Estimated by a model fitted to DFT

monoclinic HfO2, defect pair of a B-on-Hf substitution and an O-site vacancy by estimated HSE06 => pair binding energy ((B_Hf–V_O)^2- from B_Hf^2- + V_O^0, positive = bound) 0.9 eV